Estimated by a model fitted to DFT

## HfO2 in Pca2_1, P–Ca complex (P_{O}–Ca_{Hf})
ML-predicted HSE06 results
remark: shallow levels aren't counted
transition level above valence band (+5/+3): 1.65 eV

## 4H-CSi, Cl–P complex (Cl_{i}–P_{C})
ML-HSE06 results
binding energy (positive if they attract) (between neutral defects): 2.04 eV